Output of a DFT surrogate (not first-principles results).

* In0.8125Ga0.1875As/In0.0625Al0.9375As on GaAs(001): ML-HSE06 + SOC (remark: this method failed a lab check) conduction band offset of the second layer with respect to the first layer 0.73 eV
* GaAs/Al0.6875Ga0.3125As0.125P0.875 on a (001) Al0.75Ga0.25As substrate: ML-HSE06 + SOC (remark: this method failed a lab check) valence band offset of the first layer with respect to the second layer 0.65 eV
* ErH2 on top of GaN(0001): ML-r2SCAN interface energy E_int 0.79 J/m^2
* Si22.8B7.4Zn6.6O63.2 glass: ML-r2SCAN+rVV10 (remark: a learned potential made the glass) energy of formation -2.68 eV per atom